# Neural-network predictions for materials that may not exist (not simulated directly)

## Hf4ScN4 [C2/m]
ML-r²SCAN results
magnetization M: 0.000 μ_B/atom

## ZnO(11−20) (wurtzite type)/AgMg(110) interface
ML-r2SCAN+rVV10 results
remark: this method failed a lab check
W_ad (capped at 2γ_metal): 1.60 J m-2

## PbFCl-type NdOCl, substitutional Mg on the Nd site (Mg_Nd), growth conditions most conducive to defect formation
ML-r2SCAN with HSE06 band edges results
remark: further charges may be stable
formation energy at the VBM for charge state -1: 3.61 eV

## GdK2F5 [Pnma], for T = 300 K
ML-r²SCAN results
heat-capacity-weighted relative anharmonic linewidth (% of phonon frequency): 5.58

## W3ZrCs2O12 [C2]
ML-r2SCAN+SOC results
E_g (r2SCAN+SOC): 3.36 eV

## PdSe2S2 [P-1]
ML-r²SCAN results
ρλ along the worst axis: 28.2 ×10⁻¹⁶ Ω m²

## InHfSbO6 [P42nm]
ML-r2SCAN+U results
mean acoustic wave velocity: 3.92 km/s

## Sn6PdRh [C2/m]
ML-r²SCAN results
spectral reflectance R(λ) at 650 nm: 66.9 %

## Bi3SmO4Br4 [P4mm]
ML-r2SCAN+rVV10 results
formation enthalpy with spin-orbit coupling: -1.70 eV per atom

## LiNdAl3BS8 [Cm]
ML-r2SCAN+rVV10 results
remark: 4f levels left out
estimated direct band gap: 2.59 eV

## ferroelectric N2H8SO4
ML-r2SCAN+rVV10 shifted to the HSE06 gap results
refractive index n_c at 589 nm: 1.53

## NaRhSeS [R3m]
ML-r²SCAN results
r2SCAN band gap without spin-orbit coupling: 1.07 eV